# ML estimates

ML-HSE06 run on trigonal Sr3MnTa2O9 (P-3m1, No. 164) finished: electronic contribution to the dielectric constant = 4.07
ML-HSE06 run on monoclinic TlSr2RuO6 (P21/c, No. 14) finished: electronic contribution to the dielectric constant = 5.68
ML-r2SCAN run on hexagonal KGaO2 (P63/mmc, No. 194) finished: ε_∞ (r2SCAN) = 3.47
ML-r2SCAN run on monoclinic AgBi2Se3Cl (P21/m, No. 11) finished: electronic contribution to the dielectric constant = 13.2
ML-r2SCAN run on tetragonal As5SbO15 (P4/n, No. 85) finished: electronic contribution to the dielectric constant = 3.57
ML-HSE06, on the structure from r2SCAN+U run on cubic Cu2Ta4O11 (I-43d, No. 220) finished: electronic contribution to the dielectric constant = 5.45
ML-HSE06 run on RhP2 (P21/c) finished: electronic contribution to the dielectric constant = 17.0
ML-HSE06 run on orthorhombic RbNa3Lu2O5 (Cmcm, No. 63) finished: electronic contribution to the dielectric constant = 3.04
ML-r2SCAN run on monoclinic AlRhZrO5 (Pc, No. 7) finished: electronic contribution to the dielectric constant = 5.78
ML-r2SCAN run on hexagonal SO3 (P63, No. 173) finished: electronic contribution to the dielectric constant = 2.38
ML-r2SCAN run on monoclinic Ca2WO5 (P21/c, No. 14) finished: electronic contribution to the dielectric constant = 4.20
ML-r2SCAN0 run on TiVRhIn (F-43m) finished: electronic contribution to the dielectric constant = 19.0
ML-r2SCAN run on Ge2ZnO3 (P-3m1) finished: ε_∞ (r2SCAN) = 5.65
ML-HSE06 run on Li3UF6 (P21/m) finished: electronic contribution to the dielectric constant = 2.36
ML-r2SCAN run on rhombohedral BiZnO3 (R3, No. 146) finished: electronic contribution to the dielectric constant = 6.46
ML-r2SCAN run on orthorhombic Ca9MgSiAs3P3N2 (Pnma, No. 62) finished: electronic contribution to the dielectric constant = 7.46
ML-r2SCAN and r2SCAN+rVV10 run on monoclinic K3Cu3Ta2S8 (C2, No. 5) finished: electronic contribution to the dielectric constant = 4.42
ML-HSE06 run on BiMnF6 (C2/m) finished: electronic contribution to the dielectric constant = 2.70
ML-r2SCAN and r2SCAN+rVV10 run on tetragonal SrS3 (P-421m, No. 113) finished: electronic contribution to the dielectric constant = 5.65
ML-r2SCAN run on NdSrPO (R-3m) finished: electronic contribution to the dielectric constant = 6.69
ML-HSE06 run on triclinic RaSrCa2Mn4O12 (P1, No. 1) finished: electronic contribution to the dielectric constant = 6.34
ML-r2SCAN run on TaSbO4 (I41/amd) finished: electronic contribution to the dielectric constant = 6.00
ML-r2SCAN+U and PBEsol+U run on Ba3Fe2MoO9 (P21/m) finished: electronic contribution to the dielectric constant = 5.99
ML-r2SCAN run on tetragonal La2ZnNiS5 (P4/ncc, No. 130) finished: ε_∞ (r2SCAN) = 7.67
ML-r2SCAN run on Na2NpPuN4 (P2/m) finished: electronic contribution to the dielectric constant = 8.8
ML-HSE06 run on monoclinic CsRbKH3 (P21/m, No. 11) finished: electronic contribution to the dielectric constant = 2.65
ML-HSE06 run on CsCuU2V2O12 (Pc) finished: electronic contribution to the dielectric constant = 3.70
ML-r2SCAN run on orthorhombic Be2TeO4 (Fmm2, No. 42) finished: ε_∞ (r2SCAN) = 3.69
ML-HSE06 run on trigonal K4Ca3Cu4HgF24 (P312, No. 149) finished: electronic contribution to the dielectric constant = 2.31
ML-HSE06, on the structure from r2SCAN run on NaRuO3 (Pnma) finished: electronic contribution to the dielectric constant = 11.4
ML-r2SCAN run on monoclinic Sr(IO3)2 (C2, No. 5) finished: ε_∞ (r2SCAN) = 3.33
ML-r2SCAN and r2SCAN+rVV10 run on tetragonal Sr4As2O (I4mm, No. 107) finished: electronic contribution to the dielectric constant = 6.64